# Predictions of a model fitted to DFT for real and hypothetical materials

1. Pnma Sr2Si(001) on Pa-3 MgTe2(100): ML-r²SCAN+rVV10 with HSE06 band edges valence-band offset (Sr2Si minus MgTe2) 0.82 eV
2. film of LiCl(100) on ZrOS(110): ML-r²SCAN+rVV10 with HSE06 band edges valence-band offset (LiCl minus ZrOS) -1.63 eV
3. film of SnF4(001) on TaON(11-1): ML-r²SCAN+rVV10 with HSE06 band edges valence-band offset (SnF4 minus TaON) -4.31 eV
4. Pnnm PtO2(010) on Pnma K2SO4(001): ML-r²SCAN+rVV10 with HSE06 band edges valence-band offset (PtO2 minus K2SO4) 0.73 eV
5. film of KAs(001) on SnSe2(0001): ML-r²SCAN+rVV10 with HSE06 band edges valence-band offset (KAs minus SnSe2) 0.92 eV
6. film of TlF3(010) on PrBr3(11-20): ML-r²SCAN+rVV10 with HSE06 band edges (remark: 4f levels left out) valence-band offset (TlF3 minus PrBr3) -2.79 eV
7. film of Ba2BiSbO6(11-20) on Ca2GeO4(100): ML-r²SCAN+rVV10 with HSE06 band edges valence-band offset (Ba2BiSbO6 minus Ca2GeO4) 1.87 eV
8. film of rhombohedral GeTe(11-20) on Zn2SnO4(001) [spinel (100)]: ML-r²SCAN+rVV10 with HSE06 band edges valence-band offset (GeTe minus Zn2SnO4) 2.81 eV
9. film of CdO(100) on SrF2(110): ML-r²SCAN+rVV10 with HSE06 band edges valence-band offset (CdO minus SrF2) 3.53 eV
10. film of NaF(100) on Gd3GaO6(110): ML-r²SCAN+rVV10 with HSE06 band edges (remark: 4f levels left out) valence-band offset (NaF minus Gd3GaO6) -2.95 eV
11. film of InP(110) on RbIO3(11-20): ML-r²SCAN+rVV10 with HSE06 band edges valence-band offset (InP minus RbIO3) 2.10 eV
12. film of K2MgH4(001) on RbSmSe2(10-14): ML-r²SCAN+rVV10 with HSE06 band edges (remark: 4f levels left out) valence-band offset (K2MgH4 minus RbSmSe2) -0.67 eV
13. film of RbCaF3(100) on YF3(010): ML-r²SCAN+rVV10 with HSE06 band edges valence-band offset (RbCaF3 minus YF3) 0.43 eV
14. I41/amd CaCrO4(100) on P-3m1 Ge2Sb2Te5(0001): ML-r²SCAN+rVV10 with HSE06 band edges valence-band offset (CaCrO4 minus Ge2Sb2Te5) -3.48 eV
15. I-42d SiO2(110) on P63/mmc LiO(10-12): ML-r²SCAN+rVV10 with HSE06 band edges valence-band offset (SiO2 minus LiO) -2.26 eV
16. P63/mmc Na3As(0001) on F-43m AlSb(110): ML-r²SCAN+rVV10 with HSE06 band edges valence-band offset (Na3As minus AlSb) 0.00 eV
17. I-42d CdSiAs2(110) on P3221 SiO2(01-11): ML-r²SCAN+rVV10 with HSE06 band edges valence-band offset (CdSiAs2 minus SiO2) 3.77 eV
18. film of CdTe(111)B on SrGd2O4(001): ML-r²SCAN+rVV10 with HSE06 band edges (remark: 4f levels left out) valence-band offset (CdTe minus SrGd2O4) 1.55 eV
19. film of monoclinic BiVO4(010) on Ca4Sb2O(001): ML-r²SCAN+rVV10 with HSE06 band edges valence-band offset (BiVO4 minus Ca4Sb2O) -2.90 eV
20. film of BaF2(110) on BAs(110): ML-r²SCAN+rVV10 with HSE06 band edges valence-band offset (BaF2 minus BAs) -3.01 eV
21. film of Nb2O5(001) on GdSF(10-12) (P6_3/mmc), lattice match 2: ML-r²SCAN+rVV10 with HSE06 band edges (remark: 4f levels left out) valence-band offset (Nb2O5 minus GdSF) -2.08 eV
22. film of NaMgAs(101) on ScAlN2(110) [wurtzite (10-10)]: ML-r²SCAN+rVV10 with HSE06 band edges valence-band offset (NaMgAs minus ScAlN2) 1.40 eV
23. Fm-3m Li2Se(111) on I-42d CuGaS2(103): ML-r²SCAN+rVV10 with HSE06 band edges valence-band offset (Li2Se minus CuGaS2) -0.34 eV
24. Pm-3m BaSnO3(110) on Fm-3m RbH(100): ML-r²SCAN+rVV10 with HSE06 band edges valence-band offset (BaSnO3 minus RbH) -2.01 eV
25. film of Na4OI2(001) on In2S3(001): ML-r²SCAN+rVV10 with HSE06 band edges valence-band offset (Na4OI2 minus In2S3) 0.70 eV
26. P42/nmc HfO2(001) on R-3m Ba3P2O8(0001): ML-r²SCAN+rVV10 with HSE06 band edges valence-band offset (HfO2 minus Ba3P2O8) -3.24 eV
27. film of BaF2(111) on trigonal Si3N4(10-10): ML-r²SCAN+rVV10 with HSE06 band edges valence-band offset (BaF2 minus Si3N4) -3.70 eV
28. film of AlInAs2(100) [zincblende (110)] on cubic ZnS(110): ML-r²SCAN+rVV10 with HSE06 band edges valence-band offset (AlInAs2 minus ZnS) 1.50 eV
29. film of Tl2BeF4(001) on Nb2O5(111): ML-r²SCAN+rVV10 with HSE06 band edges valence-band offset (Tl2BeF4 minus Nb2O5) 0.38 eV
30. film of La2SiO5(010) on RuGe(100): ML-r²SCAN+rVV10 with HSE06 band edges valence-band offset (La2SiO5 minus RuGe) -3.07 eV
31. film of YOF(0001) on Si(110), lattice match 2: ML-r²SCAN+rVV10 with HSE06 band edges valence-band offset (YOF minus Si) -3.54 eV
32. film of CuCrO2(1-102) on Cu2CdSiS4(010): ML-r²SCAN+rVV10 with HSE06 band edges valence-band offset (CuCrO2 minus Cu2CdSiS4) 0.02 eV